Surrogate-model predictions

crystal  theory  remark  work of separation [J/m^2]
Mg(0001) in contact with andalusite-type Al2SiO5(001)  ML-predicted r2SCAN+rVV10  this method failed a lab check: a work of adhesion's change between two substrates  0.8
Pmn21 WTe2(001) on R-3m Sr2NBr(10-14)  ML-predicted r2SCAN+rVV10  this method failed a lab check: work of separation  0.5
P213 CoSi(100) on P63/mmc SrAgP(10-12)  ML-predicted r2SCAN+rVV10  this method failed a lab check: work of separation  1.7
Mo3Te4(01-12) on AuSn(10-10)  ML-predicted r2SCAN+rVV10  -  0.7